Estimated by a model fitted to DFT

Compound  Method  Remark  Work of separation [J/m²]
film of cubic HfB12(110) on fluorite-type PtIn2(110)  ML-estimated r2SCAN+rVV10  -  2.48
film of cubic PdCu3(110) on tetragonal Hf3Si2(110)  ML-estimated r2SCAN+rVV10  -  4.42
film of L10 NbIr(101) on bcc Li(111)  ML-estimated r2SCAN+rVV10  -  2.23
film of tetragonal Zr3Te(110) on ilmenite-type CaSnO3(10-14)  ML-estimated r2SCAN+rVV10  this method failed a lab check: work of separation  2.85
film of monoclinic Y2Si2O7(110) on rhombohedral Ba2NF(01-12)  ML-estimated r2SCAN+rVV10  -  0.66
film of orthorhombic Cs2Se3(110) on hexagonal CdS(10-10)  ML-estimated r2SCAN+rVV10  -  0.47
Im-3m Cr(100) on Cmce CoGe2(111)  ML-estimated r2SCAN+rVV10  -  3.12
film of B2 TiRe(110) on cubic ZrO2(111)  ML-estimated r2SCAN+rVV10  this method failed a lab check: work of separation  2.22